Machine-learning estimates (not first-principles results)

When K2MgBeTe3 in No. 12 is calculated with ML-r²SCAN, the electronic permittivity by r2SCAN is 4.48. We ran ML-HSE06 on Hg3HfAs2F4 in P-3m1 and found that its estimated band gap is 1.82 eV. When Fm-3m Ag(100) on P-62m CaAgP(10-10) is calculated with ML-r2SCAN+rVV10 (remark: this method failed a lab check), the work of separation is 1.76 J/m². We ran ML-r2SCAN+rVV10 on RbHgF3(100) deposited on BP(111)B (remark: this method failed a lab check) and found that its work of separation is 2.70 J/m². We ran ML-r²SCAN on La3Pd9PtB2 in P-3m1 and found that its plasma frequency is 2.90 eV. We ran ML-r²SCAN on La3Pd4Si2 in No. 12 and found that its shear modulus is 22.2 GPa. When amorphous La1O0.91N0.39 on InGaAs2 is calculated with ML-r2SCAN with hybrid band edges (remark: a learned potential made the glass; this method failed a lab check), the electron barrier is 1.60 eV. When a-La0.61Si0.3Al0.09O1.65 is calculated with ML-HSE06 (remark: a learned potential made the glass), the estimated gap with tail states is 5.44 eV. When HfNi2Zn2 in No. 139 is calculated with ML-r²SCAN, the resistivity at 300 K is 14.4 μΩ cm. We ran ML-r2SCAN+U and HSE06 on Li2Ni3F8 in No. 212 and found that its electronic permittivity is 2.17. When CoIn on a HfO2 substrate is calculated with ML-r²SCAN (remark: a learned potential made the glass), the unrelaxed work of separation is 0.45 J/m². We ran an ML model of the study of adsorption in HSE06 (starting from r2SCAN+rVV10's structures) on Hf2TaScC4 (10-10) in No. 194 and found that its adsorption energy of H by HSE06 is -1.04 eV.